Machine-learning estimates, not calculations

At the ML-predicted r²SCAN+rVV10 level, BaCu2O2(001) [I4_1/amd]/Ba3TiS5(001) [I4/mcm] shows a work of separation (WoS) of 1.31 J/m².

According to ML-predicted r²SCAN+rVV10, P63/mmc AuSn(0001) on C2/m Ni3Sn4(001) has a work of separation (WoS) of 1.84 J/m².

According to ML-predicted r²SCAN+rVV10, CuAl2(101) [I4/mcm]/V3B2(110) [P4/mbm] has a work of separation (WoS) of 4.04 J/m².

According to ML-predicted r²SCAN+rVV10, Ti3AlN(111) [Pm-3m]/PdCu3(111) [Pm-3m] has a work of separation (WoS) of 3.87 J/m².

At the ML-predicted r²SCAN+rVV10 level, Pd(100) [Fm-3m]/Fe(111) [Im-3m] shows a work of separation (WoS) of 3.94 J/m².

According to ML-predicted r²SCAN+rVV10, SnSe2(0001) [P-3m1]/NaF(100) [Fm-3m] has a work of separation (WoS) of 0.23 J/m².

At the ML-predicted r²SCAN+rVV10 level, PdCoO2(01-12) [R-3m]/ZnGa2O4(100) [Fd-3m] (remark: this method failed a lab check: work of separation) shows a work of separation (WoS) of 2.09 J/m².

At the ML-predicted r²SCAN+rVV10 level, MgTa2O6(101) [P4_2/mnm]/Na2Te(110) [Fm-3m] shows a work of separation (WoS) of 0.54 J/m².